Neural-network predictions (not simulated directly):

- strontium aluminum niobate (Sr<sub>2</sub>AlNbO<sub>6</sub>) (C2/m, No. 12), neutral vacancy on the Sr sublattice, Sr-rich: ML-r2SCAN+U defect formation energy 9.84 eV
- CaCd<sub>2</sub>Ga (Cmcm, No. 63), neutral vacancy on the Ca sublattice, Ca-rich: ML-r²SCAN defect formation energy 2.35 eV
- AlHf7O8 (Fm-3m), neutral O vacancy, O-rich: ML-r²SCAN defect formation energy 5.04 eV
- O<sub>6</sub>Sr<sub>9</sub>U<sub>2</sub> (Cmcm, No. 63), neutral vacancy on the O sublattice, O-rich: ML-r2SCAN+rVV10 defect formation energy 6.67 eV